ML-r2SCAN meta-GGA predicts that ZrPdSb2 in P4/nmm, #129 has a predicted band-gap energy of 0.00 eV.

ML-r2SCAN+rVV10 with HSE06 band edges predicts that Ni on the Cs site (Ni_Cs) in CsNi2S3 in P-3m1, #164 (at the allowed chemical potentials that minimize its formation energy) (remark: further charges may be stable) has an E_form (EF at midgap) of 1.64 eV.

ML-r2SCAN+rVV10 predicts that a film of Rh (111) on V2C (111) (remark: this method failed a lab check) has a work of separation of 4.56 J m⁻².

ML-DFT-LDA predicts that CsPdPaSe3 in Cm, #8 has an incompressibility of 41.0 GPa.

ML-r2SCAN+rVV10 gives a film of Rh (111) on WO3 (001) (remark: this method failed a lab check) a work of separation of 0.83 J m⁻².

ML-r2SCAN meta-GGA predicts that HoAs in Ama2, #40 has a heat of formation of -1.69 eV atom⁻¹.

ML-r2SCAN meta-GGA gives amorphous Sr–O–N (57.5 at.% Sr, 12.3 at.% O and 30.1 at.% N) (remark: a learned potential made the glass) a static relative permittivity εr of 15.8.

ML-r2SCAN meta-GGA gives MnFeSi2 in Immm a Drude plasma frequency of 3.13 eV.

ML-r2SCAN meta-GGA gives V15CuC8 in Cm, #8 a predicted band-gap energy of 0.00 eV.

ML-r2SCAN+rVV10 with HSE06 band edges gives Im-3m Ta(110) on Pa-3 MgSe2(100) (remark: this method failed a lab check) an Ec − EF at the interface of 1.46 eV.

ML-r2SCAN+rVV10 predicts that a film of cubic YN (100) on orthorhombic SrSn (001), lattice match 4 (remark: this method failed a lab check) has a work of separation of 0.75 J m⁻².

ML-r2SCAN meta-GGA predicts that crystalline V3Ag in contact with amorphous ZrO2 (remark: a learned potential made the glass; this method failed a lab check) has an effective work function of the metal on the dielectric of 3.72 eV.

ML-r2SCAN with hybrid band edges predicts that the amorphous Si0.6Ga0.4O1.8/SiGe heterojunction (remark: a learned potential made the glass; this method failed a lab check) has an electron injection barrier of 1.77 eV.

ML-r2SCAN+rVV10 gives PaNbO4F2 in Pnma, #62 a predicted band-gap energy of 3.41 eV.

ML-r2SCAN meta-GGA predicts that amorphous NbAsS (atomic ratio Nb:As:S = 6:27:67) (remark: a learned potential made the glass) has a static relative permittivity εr of 8.9.

ML-HSE06 hybrid DFT predicts that ordered ZnTe0.75S0.25 in P-43m, #215 has a predicted band-gap energy of 2.00 eV.

ML-r2SCAN with HSE06's shift gives amorphous Te55Bi35B10 oxide (remark: a learned potential made the glass; this method failed a lab check) a predicted Tauc gap of 3.60 eV.

ML-r2SCAN+rVV10 with HSE06 band edges gives tetragonal Pt2Si (100)/orthorhombic Ca3VN3 (001), lattice match 3 (remark: this method failed a lab check) an Ec − EF at the interface of 0.92 eV.

ML-r2SCAN meta-GGA predicts that amorphous NiFeGeB (atomic ratio Ni:Fe:Ge:B = 46:31:12:11) (remark: a learned potential made the glass) has a density of 8.16 g/cm³.

ML-r2SCAN with hybrid band edges gives amorphous Ge2Sr2O5 on GaN (remark: a learned potential made the glass; this method failed a lab check) an electron injection barrier of 1.35 eV.

ML-r2SCAN meta-GGA predicts that Nd6O7Se2 in P2/m has a low-frequency dielectric constant of 18.4.

ML-HSE06 hybrid DFT predicts that NaYGa2Hg2Te7 in Cc has a predicted band-gap energy of 1.46 eV.

ML-r2SCAN+rVV10 gives a film of rhombohedral KSmS2 (0001) on cubic Ge (111) (remark: this method failed a lab check) a work of separation of 0.37 J m⁻².

ML-r2SCAN with HSE06 band edges predicts that a TaPd3 contact on GaAs (110) (remark: this method failed a lab check) has an Ec − EF at the interface of 0.60 eV.